Estimates from a network trained on simulations.

ordered Cs0.5Rb0.5Th2B3F3 (I-42m) / ML-r2SCAN / enthalpy of formation -2.16 eV atom⁻¹
Li2MnTiO4 (010) surface (Pmn2_1) / ML-r2SCAN / IP 4.52 eV
P2S7 (P21/c), As on S's site, in the growth that favours it most / ML-r2SCAN+rVV10 with HSE06 band edges (remark: further charges may be stable) / formation energy (E_F = E_g/2) 1.47 eV
amorphous Si50Al35Ni15 oxynitride with 50% N / ML-r2SCAN+rVV10 (remark: a learned potential made the glass) / dens. 3.19 g/cm3
La2Zr2Te (P-6m2) / ML-r2SCAN+rVV10 / enthalpy of formation -0.54 eV atom⁻¹
GaN covered by B0.9Sm0.1O1.5 / ML-r2SCAN with hybrid band edges (remark: a learned potential made the glass; this method failed a lab check; 4f levels left out) / ΔE_c (B0.9Sm0.1O1.5 relative to GaN) 4.20 eV
CuMg2InS4 (I-42m), F atom occupying a S lattice site / ML-HSE06 (remark: further charges may be stable) / (0/-) thermodynamic transition level above the valence band edge 1.83 eV
Rb2BaCl4 (Pbam) / ML-r2SCAN+rVV10 / m_h* 5.1 m_0
YAlO3 (yttrium orthoaluminate) (Pnma), (121) face / an ML model of the study of adsorption in HSE06+D4 (starting from r2SCAN's structures) / HSE06-D4 E_ad of Cl -0.04 eV
ordered Sr1.5Ca1.5AlGaSb4 (P-1) / ML-r2SCAN+rVV10 / estimated energy band gap 0.26 eV
amorphous C45Si32Ba23 oxynitride with 15% N / ML-r2SCAN+rVV10 (remark: a learned potential made the glass) / E-modulus 51.5 GPa
ordered Sc0.5Al0.5N (I-42d), C atom occupying a N lattice site / ML-r2SCAN with HSE06 band edges (remark: further charges may be stable) / (0/-) thermodynamic transition level above the valence band edge 1.82 eV